These calculated values have been blurred a little, so none is exact

bixbyite Sc2O3, migration of the H interstitial, +1 charge state by approximate DFT (r2SCAN) → migration barrier in all three dimensions 0.59 eV